Approximate values from a learned model (not calculations):

According to ML-r²SCAN, SrPr₂ZnO₅ (P3̄m1, #164) has a Fröhlich coupling constant α for electrons of 2.69.

According to ML-r2SCAN+rVV10 and r2SCAN, NaYSe₂ (R3̄m, #166) has a Fröhlich coupling constant α for electrons of 1.71.